# A fitted model's guesses

formula & functional & remark & hole barrier from the first layer into the second [eV] \\
\hline
InP/In$_{0.5625}$Ga$_{0.4375}$As, coherently strained to (110)-oriented InAs$_{0.625}$P$_{0.375}$ & ML-HSE06+SOC & this method failed a lab check & -0.42 \\
AlSb/Cd$_{0.3125}$Mg$_{0.6875}$Se, coherently strained to (001)-oriented InP & ML-HSE06+SOC & this method failed a lab check & 2.01 \\
In$_{0.6875}$Al$_{0.3125}$As$_{0.0625}$Sb$_{0.9375}$/In$_{0.8125}$Al$_{0.1875}$Sb, coherently strained to (001)-oriented InP$_{0.4375}$Sb$_{0.5625}$ & ML-HSE06+SOC & this method failed a lab check & -0.12 \\
In$_{0.4375}$Ga$_{0.5625}$As/In$_{0.4375}$Ga$_{0.5625}$As$_{0.6875}$Sb$_{0.3125}$, coherently strained to (001)-oriented In$_{0.25}$Al$_{0.75}$Sb & ML-HSE06+SOC & this method failed a lab check & -0.11 \\
InAs0.75P0.25/AlSb on InSb(001) & ML-HSE06+SOC & this method failed a lab check & -0.01 \\
In$_{0.1875}$Ga$_{0.8125}$As$_{0.6875}$Sb$_{0.3125}$/CdS$_{0.8125}$Te$_{0.1875}$, coherently strained to (001)-oriented AlAs$_{0.875}$Sb$_{0.125}$ & ML-HSE06+SOC & this method failed a lab check & 1.16 \\
AlAs$_{0.8125}$Sb$_{0.1875}$/AlAs$_{0.875}$P$_{0.125}$, coherently strained to (001)-oriented GaAs & ML-HSE06+SOC & this method failed a lab check & 0.46 \\
InP/Al$_{0.9375}$Ga$_{0.0625}$As$_{0.5625}$Sb$_{0.4375}$, coherently strained to (001)-oriented GaSb & ML-HSE06+SOC & this method failed a lab check & -0.29 \\
Zn$_{0.4375}$Cd$_{0.1875}$Mg$_{0.375}$Se$_{0.5625}$Te$_{0.4375}$/Al$_{0.75}$Ga$_{0.25}$As, coherently strained to (001)-oriented Zn$_{0.625}$Cd$_{0.375}$Se & ML-HSE06+SOC & this method failed a lab check & -0.27 \\
Si$_{0.46875}$Ge$_{0.5}$Sn$_{0.03125}$/Si$_{0.96875}$Ge$_{0.03125}$, coherently strained to (001)-oriented Si & ML-HSE06+SOC & this method failed a lab check & 0.60 \\
ZnS$_{0.125}$Se$_{0.875}$/In$_{0.125}$Ga$_{0.875}$As$_{0.75}$Sb$_{0.25}$, coherently strained to (001)-oriented GaAs & ML-HSE06+SOC & this method failed a lab check & -1.39 \\
GaAs/AlN, coherently strained to (0001)-oriented In$_{0.0625}$Ga$_{0.9375}$N & ML-HSE06+SOC & this method failed a lab check & 1.60 \\